{"compound": "amorphous S87Sc13 oxide", "method": "an ML model of a learned potential", "density [g/cm3]": 2.9}
{"compound": "R-3m KDyS2(0001) on P21/c Pb2O3(10-1)", "method": "ML-r2SCAN+rVV10", "remark": "this method failed a lab check", "work of separation [J m-2]": 0.7}